Learned estimates of DFT results for possibly hypothetical materials

When Sn4Au3PdLa2 [P-4m2] is calculated with ML-DFT-r2SCAN, the unscreened plasma frequency is 4.41 eV.
We ran ML-r2SCAN+rVV10 on the (001) surface of γ-chlorpropamide (C10H13ClN2O3S) and found that its surface energy γ is 0.12 J m-2.
When the CaSnO3/LaAlO3 interface on K0.5Ag0.5Ta0.25Nb0.75O3(001) is calculated with an ML model of a dielectric-dependent hybrid with spin–orbit coupling (remark: this method failed a lab check), the barrier height for electrons going from CaSnO3 to LaAlO3 is 1.17 eV.
When amorphous Co71Y29 is calculated with ML-DFT-r2SCAN (remark: a learned potential made the glass), the mass density is 6.83 g/cm³.
When an amorphous SiO2/HfO2 stack with an oxide layer whose cations are 75% barium and 25% mercury is calculated with ML-DFT-r2SCAN (remark: a learned potential made the glass; this method failed a lab check; the HfO2 is largely crystalline), the shift in threshold voltage is -1.318 V.
When AgAuSc2O4 [P2/m] is calculated with ML-r2SCAN+rVV10, the bulk modulus B is 146 GPa.
We ran ML-DFT-r2SCAN on amorphous Ag43Ge3Te54 (remark: a learned potential made the glass) and found that its static dielectric constant ε_0 is 27.3.
When a dilute Sn solute in Nb is calculated with ML-DFT-r2SCAN, the solution energy relative to the elemental solute is -0.80 eV.
When monolayer ZrS2 on a Mo (111) electrode is calculated with ML-r2SCAN+rVV10 with HSE06 band edges (remark: this method failed a lab check), the φ_Bn is 0.53 eV.
When a-Si10Sb41Te28Se21 is calculated with ML-r2SCAN+rVV10 (remark: a learned potential made the glass), the formation energy relative to the pure elements is -0.05 eV/atom.
We ran ML-DFT-r2SCAN on the (001) surface of ZnPd15Fe4 [P4/mmm] and found that its electron work function is 4.58 eV.
When the (101) surface of Pd8IrCu3 [P4mm] is calculated with ML-DFT-PBEsol, the electron work function is 5.05 eV.
We ran ML-r2SCAN+U on Na3VSi4O11·H2O [P-1] and found that its hole effective mass is 22.1 m_0.
When V2SiO6 [P42/mnm] is calculated with ML-r2SCAN+U, the shear modulus of elasticity is 164 GPa.
We ran ML-r2SCAN+rVV10 on the (101) surface of LiSmS2 [I41/amd] (from the bulk band edges) (remark: 4f levels left out) and found that its IP is 5.68 eV.
When amorphous 38.3ZnO·35.1SnO2·20.2SiO2·6.4In2O3 is calculated with ML-r2SCAN+rVV10 (remark: a learned potential made the glass), the Young's modulus (Y) is 102 GPa.
We ran ML-DFT-r2SCAN on Ta3Zn on amorphous HfO2 (remark: a learned potential made the glass; this method failed a lab check) and found that its effective work function is 3.77 eV.
When LiNa2AsSe4 [I-4] is calculated with ML-r2SCAN+rVV10, the enthalpy of formation is -0.81 eV/atom.
We ran ML-r2SCAN with hybrid band edges on an a-Dy0.9Al0.1O1.09N0.27/GaN gate stack (remark: a learned potential made the glass; this method failed a lab check; 4f levels left out) and found that its electron injection barrier is 1.14 eV.
We ran ML-DFT-r2SCAN on a-Hf0.95Nb0.05O0.81N0.81 (remark: a learned potential made the glass) and found that its static dielectric constant ε_0 is 25.6.
We ran ML-r2SCAN+rVV10 on Bi6K2CS12 [Immm] and found that its hole effective mass is 1.05 m_0.
We ran ML-r2SCAN+rVV10 on amorphous 78ZrO2·14.6K2O·7.3Nb2O5 (remark: a learned potential made the glass) and found that its mass density is 4.78 g/cm³.
We ran ML-DFT-HSE06 on TlPtS2O8 [C2/m] and found that its optical permittivity ε_opt is 3.19.
We ran ML-DFT-r2SCAN on a neutral zirconium monovacancy (V_{Zr}) in WC-type ZrTe (in the zirconium-rich limit) and found that its defect formation enthalpy ΔH_f is 1.97 eV.
When BiKO2 [P6_3/mmc] is calculated with ML-r2SCANh, the static dielectric constant is 27.4.
We ran ML-r2SCAN+rVV10 on C8H6Br2PbN4 [Cmcm] and found that its m_e* is 3.1 m_0.
We ran ML-r2SCAN with HSE06 band edges on a silver monovacancy (V_{Ag}) in Al2Ag2Te3S [C2] (growth conditions most conducive to defect formation) (remark: further charges may be stable) and found that its formation energy (E_F = E_g/2) is -0.07 eV.
When a TlSi electrode on a-ZrO2 is calculated with ML-DFT-r2SCAN (remark: a learned potential made the glass; this method failed a lab check), the effective work function is 3.96 eV.
When a film of cubic PbTiO3 (100) on TiO2 (110) [P4_2/mnm] is calculated with ML-r2SCAN+rVV10 with HSE06 band edges, the barrier height for holes going from PbTiO3 to TiO2 is 0.79 eV.
We ran ML-DFT-r2SCAN on a neutral hafnium monovacancy (V_{Hf}) in Ir3Ni2Zr3Hf4 [Cmc2_1] (in the hafnium-rich limit) and found that its defect formation enthalpy ΔH_f is 3.14 eV.
We ran ML-r2SCAN+D3 on a-Ge26S74 (remark: a learned potential made the glass) and found that its predicted bandgap without tail states is 2.44 eV.
When β-Al0.75In0.5Ga0.75O3/β-Al0.25In0.25Ga1.5O3 on β-Al0.25In0.25Ga1.5O3(001) is calculated with an ML model of a dielectric-dependent hybrid with spin–orbit coupling (remark: this method failed a lab check), the barrier height for holes going from β-Al0.75In0.5Ga0.75O3 to β-Al0.25In0.25Ga1.5O3 is 0.04 eV.